Surrogate-model predictions for possibly hypothetical materials (not simulated directly):

Calculations on CuPdZrB metallic glass (atomic ratio Cu:Pd:Zr:B = 64:14:6:16) with ML-DFT (r2SCAN) (remark: a learned potential made the glass) yield a CN_avg of 11.7.